1. a-Ge₁₁Si₄₄Se₄₅ (at.%): ML-r²SCAN (remark: a learned potential made the glass) static relative permittivity ε_r 9.9
2. S16 Si1 Th1 Zr6 (P6₂22): ML-r²SCAN heat of formation -1.68 eV/atom
3. Nb2 Te6 Y1 (C2/m): ML-r2SCAN+rVV10, from the Fermi surface average plasma frequency ω_p 2.04 eV
4. ordered ZrCoSn₀.₅Ge₀.₅ (Pm): ML-r²SCAN average electron effective mass 2.15 mₑ
5. Sc2MoC2Bi (P-6m2): ML-r²SCAN modulus of elasticity in shear 67 GPa
6. HgZn3S4 (I-42m), S on Zn's site: ML-HSE06 (remark: further charges may be stable) (0/-) level relative to the valence band maximum 1.75 eV
7. amorphous N48Al31La12In9 oxide: ML-r2SCAN with HSE06's shift (remark: a learned potential made the glass; this method failed a lab check) predicted E_Tauc 4.61 eV
8. Sc(0001) coating on orthorhombic perovskite-structured CaSnO₃(001): ML-r2SCAN+rVV10 (remark: this method failed a lab check) work of separation 4.64 J/m2
9. BiOBr monolayer contacted by VTe₂: ML-r2SCAN+rVV10 with HSE06 band edges (remark: this method failed a lab check) n-SBH -0.01 eV
10. ordered CdInTe₀.₄S₀.₆As (R3m), neutral S vacancy (V_{S}), S-rich limit: ML-r2SCAN+rVV10 defect formation enthalpy ΔH_f 3.00 eV
11. amorphous Al₂Be₂O₅ on a 4H-SiC substrate: ML-r2SCAN with hybrid band edges (remark: a learned potential made the glass; this method failed a lab check) electron tunneling barrier 1.42 eV
12. Ni1 O8 Os2 Rb1 (C2/m): ML-r2SCAN+U heat of formation -1.28 eV/atom
13. MgS/In₀.₀₆₂₅Al₀.₁₈₇₅Ga₀.₇₅As₀.₅P₀.₅ heterojunction (substrate: AlAs(110)): ML-HSE06+SOC (remark: this method failed a lab check) VBO (MgS relative to In₀.₀₆₂₅Al₀.₁₈₇₅Ga₀.₇₅As₀.₅P₀.₅) -2.31 eV
14. Ag1 Ca1 Mg2 (Fm-3m), (111) surface plane: ML-r²SCAN specific surface energy 0.67 J/m2
15. Ca3 Ge11 Sn9 Te23 (C2/m): ML-r²SCAN ion-clamped dielectric constant 27.1
16. Au2 Pd2 Se5 (P4/m): ML-r²SCAN modulus of elasticity in shear 13.4 GPa
17. Hf3 N4 Y1 (P6₃/mmc): ML-r²SCAN electron-phonon resistivity at 300 K 26.6 uOhm cm
18. Sr2NaSbO6 (I4/m): ML-r2SCAN+U and HSE06 ion-clamped dielectric constant 3.31
19. Ba3 Li1 O9 Pd1 Ru1 (P6₃mc), (10-10) surface plane: ML-r²SCAN E_vac − E_VBM 4.08 eV
20. Au19 Fe16 Ni26 (I4/mmm), neutral Au vacancy (V_{Au}), Au-rich limit: ML-r²SCAN defect formation enthalpy ΔH_f 0.70 eV
21. Fm-3m NbC(100) on P4/nmm SnO(001): ML-r2SCAN+rVV10 (remark: this method failed a lab check) work of separation 0.61 J/m2
22. C₁₇H₁₆Ti₂O₄ (P-1): ML-r2SCAN+rVV10 hole effective mass m_p* 11.4 mₑ
23. InAlSb (In fraction 0.8125)/Hg₀.₃₇₅Mg₀.₆₂₅S₀.₀₆₂₅Te₀.₉₃₇₅ heterojunction (substrate: CdTe(110)): ML-HSE06+SOC (remark: this method failed a lab check) VBO (In₀.₈₁₂₅Al₀.₁₈₇₅Sb relative to Hg₀.₃₇₅Mg₀.₆₂₅S₀.₀₆₂₅Te₀.₉₃₇₅) 0.86 eV
24. Ga1 Mo1 Ni1 O12 Ta1 Zr2 (P-1): ML-r²SCAN ε_elec from r2SCAN 5.42